{"formula": "hexagonal Mg2Pt3O8", "sg": "P63mc, hexagonal", "xc": "ML-HSE06 with spin-orbit coupling where it matters, over all directions", "average electron effective mass [mₑ]": 1.37}
{"formula": "orthorhombic ordered Sr7.5Ca0.5YIn9", "sg": "Cmmm, orthorhombic", "xc": "ML-r2SCAN", "K_0 [GPa]": 32.6}
{"formula": "cubic Sr2NBr (strontium nitride bromide)", "sg": "Fd-3m, cubic", "xc": "ML-r2SCAN", "static dielectric constant ε_0": 15.2}
{"formula": "triclinic Ag11Hg6InGe6S24", "sg": "P1, triclinic", "xc": "ML-r2SCAN", "static dielectric constant ε_0": 13.7}